{"compound": "Al3B4Li3S12", "space_group": "Pmn21, No. 31", "method": "ML-r²SCAN+rVV10 and r²SCAN", "hole effective mass including the polaron correction [m_e]": 3.7}